ML-r2SCAN gives a-Mg23.9Zn11.3Hf9.9O55 (remark: a learned potential made the glass) an ε(0) of 13.
ML-r2SCAN gives amorphous In56P44 oxide (remark: a learned potential made the glass) an ε(0) of 10.
ML-r2SCAN gives amorphous In41Zn32Sn16Ge11 oxide (remark: a learned potential made the glass) an ε(0) of 14.
ML-r2SCAN gives amorphous Ta54B46 oxide (remark: a learned potential made the glass) an ε(0) of 11.
ML-r2SCAN gives a-Hf19Zr10.5Sc3.4Si1O66.1 (remark: a learned potential made the glass) an ε(0) of 20.
ML-r2SCAN gives a-Al21.5La9.2Ti7.7O61.5 (remark: a learned potential made the glass) an ε(0) of 16.
ML-r2SCAN predicts that a-SiC0.143N0.444 (density 2.861 g/cm³) (remark: a learned potential made the glass) has an ε(0) of 15.
ML-r2SCAN predicts that amorphous Ir77P18Al5 oxide (remark: a learned potential made the glass) has an ε(0) of 12.
ML-r2SCAN gives a-In14.3Sn14.3Ge7.1O64.3 (remark: a learned potential made the glass) an ε(0) of 14.
ML-r2SCAN predicts that amorphous Si72La23B5 oxynitride with 9% N (remark: a learned potential made the glass) has an ε(0) of 8.
ML-r2SCAN predicts that a-Bi24.7Zr12.7O62.5 (remark: a learned potential made the glass) has an ε(0) of 25.
ML-r2SCAN predicts that amorphous Sb29Zr45Ga11Se15 (remark: a learned potential made the glass) has an ε(0) of 20.